Output of a DFT surrogate for materials that may not exist (not simulated directly):

Calculations on orthorhombic Sr6Y4Zn5Cu9Ni6 [Fmmm, No. 69] with ML-DFT-r2SCAN yield an interband ε2 (1.5 eV) of 19.3.
Calculations on monoclinic Ba2Be2SnAs4 [C2/m, No. 12] with ML-r2SCAN+rVV10 yield an interband ε2 (1.5 eV) of 7.5.
Calculations on tetragonal Ba4La2Lu2NiAg3 [P4/mmm, No. 123] with ML-DFT-r2SCAN yield an interband ε2 (1.5 eV) of 17.5.
Calculations on monoclinic La4InGaBi2 [P2/m, No. 10] with ML-DFT-r2SCAN yield an interband ε2 (1.5 eV) of 15.5.
Calculations on tetragonal La2MgAu3In4 [P-4m2, No. 115] with ML-DFT-r2SCAN yield an interband ε2 (1.5 eV) of 19.5.
With ML-DFT-r2SCAN, we obtain for Mg5Pd6Mn [Immm] an interband ε2 (1.5 eV) of 13.4.
With ML-DFT-r2SCAN, we obtain for orthorhombic Sc3P2S [Immm, No. 71] an interband ε2 (1.5 eV) of 2.14.
Calculations on trigonal Hf3TiZn8 [P3m1, No. 156] with ML-DFT-r2SCAN yield an interband ε2 (1.5 eV) of 27.7.